Estimated by a model fitted to DFT

compound  system  theory  remark  transition level above valence band (+1/0) [eV]
low quartz (SiO2)  S on O's site next to Zn on Si's site  ML-HSE06  shallow levels aren't counted  2.26